ML-r2SCAN+rVV10 with HSE06 band edges predicts that monolayer WSSe (S side down) supported on Zn(0001) (remark: this method failed a lab check) has an electron barrier of 0.37 eV.

ML-r2SCAN+rVV10 with HSE06 band edges predicts that monolayer BiOCl supported on VN(100) (remark: this method failed a lab check) has an electron barrier of -0.39 eV.

ML-r2SCAN+rVV10 with HSE06 band edges predicts that monolayer α-In2Se3 (octahedral In down) supported on CoSi2(110) (remark: this method failed a lab check) has an electron barrier of -0.17 eV.

ML-r2SCAN+rVV10 with HSE06 band edges gives monolayer ZrS2 on Ti3C2Cl2 (remark: this method failed a lab check) an electron barrier of 0.25 eV.

ML-r2SCAN+rVV10 with HSE06 band edges predicts that monolayer antimonene supported on NiAl(110) (remark: this method failed a lab check) has an electron barrier of 0.67 eV.

ML-r2SCAN+rVV10 with HSE06 band edges gives monolayer WSi2N4 supported on Ag(100) (remark: this method failed a lab check) an electron barrier of 0.61 eV.

ML-r2SCAN+rVV10 with HSE06 band edges gives monolayer GeS supported on Ni(100) (remark: this method failed a lab check) an electron barrier of 0.88 eV.

ML-r2SCAN+rVV10 with HSE06 band edges predicts that monolayer WSSe (Se side down) on NiTe2 (remark: this method failed a lab check) has an electron barrier of 1.25 eV.